Estimates for ideal, clean interfaces

| crystal | method | remark | work of separation [J m-2] |
|---|---|---|---|
| discandium carbide (011̄1) grown on Cu₂CdSiSe₄ (010) | ML-r²SCAN+rVV10 | this method failed a lab check: work of separation | 1.7 |
| Fm-3m LaMg3(110) on Ama2 Sr2SnS4(100) | ML-r²SCAN+rVV10 | this method failed a lab check: work of separation | 1.6 |
| LaZn (100) grown on aluminum (100) | ML-r²SCAN+rVV10 | - | 2.4 |
| lanthanum dihydride (111) grown on tantalum triselenide (102̄) | ML-r²SCAN+rVV10 | - | 1.7 |
| palladium (001) on tantalum(V) nitride (110) | ML-r²SCAN+rVV10 | this method failed its lab check | 2.2 |
| Pm-3m YbIn(110) on R-3m Y2C(0001) | ML-r²SCAN+rVV10 | - | 2 |
| barium stannate (100) grown on Li₂AgSb (100) | ML-r²SCAN+rVV10 | - | 2.1 |
| copper gallium oxide (011̄2) grown on rubidium telluride (110) | ML-r²SCAN+rVV10 | - | 0.7 |
| SrSn (010) grown on PtTe (0001) | ML-r²SCAN+rVV10 | - | 1 |
| Pm-3n Mo3Si(100) on P-62m Pt2Ge(10-10) | ML-r²SCAN+rVV10 | - | 4.4 |
| P4/mmm FePt(100) on P-3m1 TiSe2(0001) | ML-r²SCAN+rVV10 | - | 1.5 |
| Co₂MnSi (110) grown on gold (111) | ML-r²SCAN+rVV10 | - | 2.8 |
| LaRh₂ (111) grown on ScNi₂ (111) | ML-r²SCAN+rVV10 | - | 3.5 |
| indium antimonide (110) grown on hexagonal cadmium sulfide (112̄0) | ML-r²SCAN+rVV10 | - | 0.4 |
| chromium (110) on indium tantalate (1̄11) | ML-r²SCAN+rVV10 | this method failed a lab check: a work of adhesion's change between two substrates | 2.4 |
| tantalum arsenide (101) grown on TiRu (100) | ML-r²SCAN+rVV10 | - | 4.1 |
| gold (111) grown on V₃Sb (110) | ML-r²SCAN+rVV10 | - | 3.9 |
| I4/mmm Gd2BiO2(001) on P-43m Cu3NbSe4(110) | ML-r²SCAN+rVV10 | this method failed a lab check: work of separation | 1.8 |
| Pm-3m TiTc(100) on I41/amd Mo2N(101) | ML-r²SCAN+rVV10 | - | 5.9 |
| beryllium fluoride (011̄1) grown on indium antimonide (110) | ML-r²SCAN+rVV10 | - | 0.6 |
| titanium trisulfide (101̄) grown on silicon (100) | ML-r²SCAN+rVV10 | - | 1.6 |
| β-Co (100) grown on potassium lanthanum sulfide (101̄4) | ML-r²SCAN+rVV10 | this method failed a lab check: work of separation | 1.2 |
| Pm-3m LiTl(110) on Pnma PdSi(101) | ML-r²SCAN+rVV10 | - | 1.8 |
| Cmcm ZrGe2(021) on Cmcm TaB(001) | ML-r²SCAN+rVV10 | - | 3.2 |
| LiGa (110) grown on Ti₃AlC (100) | ML-r²SCAN+rVV10 | - | 2.1 |
| copper indium sulfide (101) grown on potassium zinc fluoride (110) | ML-r²SCAN+rVV10 | - | 0.9 |
| CuMnAs (001) grown on sodium magnesium fluoride (010) | ML-r²SCAN+rVV10 | this method failed a lab check: work of separation | 0.7 |
| dicobalt silicide (100) grown on silicon (110) | ML-r²SCAN+rVV10 | this method failed a lab check: work of separation | 4.4 |
| iridium (111) grown on Nb₃Se₄ (101̄0) | ML-r²SCAN+rVV10 | - | 2.3 |
| Fm-3m TiN(100) on P63/mmc Na3P(0001) | ML-r²SCAN+rVV10 | this method failed a lab check: work of separation | 0.5 |
| Fm-3m NbN(100) on Pmmn Cu3Sn(001) | ML-r²SCAN+rVV10 | - | 1.5 |
| Cu(111) on NbB(111) (CrB structure) | ML-r²SCAN+rVV10 | this method has passed no lab check, and failed one on pairs that react | 3.5 |